monolayer α-In2Se3 (tetrahedral In down) on TiS2 / ML-r2SCAN+rVV10 with HSE06 band edges (remark: this method failed a lab check) / Schottky barrier to the conduction band: 1.35 eV
single-layer platinum disulfide on a tantalum nitride (100) electrode / ML-r2SCAN+rVV10 with HSE06 band edges (remark: this method failed a lab check) / Schottky barrier to the conduction band: 1.13 eV
single-layer tin disulfide on a platinum(100) electrode / ML-r2SCAN+rVV10 with HSE06 band edges (remark: this method failed a lab check) / Schottky barrier to the conduction band: 0.40 eV
single-layer molybdenum ditelluride on an aluminum(111) electrode / ML-r2SCAN+rVV10 with HSE06 band edges (remark: this method failed a lab check) / Schottky barrier to the conduction band: 0.45 eV
single-layer arsenene on a gold(110) electrode / ML-r2SCAN+rVV10 with HSE06 band edges (remark: this method failed a lab check) / Schottky barrier to the conduction band: 0.65 eV
single-layer tin monosulfide on a titanium(0001) electrode / ML-r2SCAN+rVV10 with HSE06 band edges (remark: this method failed a lab check) / Schottky barrier to the conduction band: 1.06 eV
single-layer MoSSe (S side down) on a zirconium carbide (100) electrode / ML-r2SCAN+rVV10 with HSE06 band edges (remark: this method failed a lab check) / Schottky barrier to the conduction band: 0.13 eV
single-layer zirconium nitride chloride on a palladium ditelluride electrode / ML-r2SCAN+rVV10 with HSE06 band edges (remark: this method failed a lab check) / Schottky barrier to the conduction band: 0.28 eV
single-layer WSSe (S side down) on a vanadium(110) electrode / ML-r2SCAN+rVV10 with HSE06 band edges (remark: this method failed a lab check) / Schottky barrier to the conduction band: 0.73 eV
single-layer tungsten disulfide on a hafnium nitride (100) electrode / ML-r2SCAN+rVV10 with HSE06 band edges (remark: this method failed a lab check) / Schottky barrier to the conduction band: 0.29 eV
monolayer BiOBr on PdBi2 / ML-r2SCAN+rVV10 with HSE06 band edges (remark: this method failed a lab check) / Schottky barrier to the conduction band: -0.44 eV
monolayer ZrNCl on Sn(101) / ML-r2SCAN+rVV10 with HSE06 band edges (remark: this method failed a lab check) / Schottky barrier to the conduction band: 0.18 eV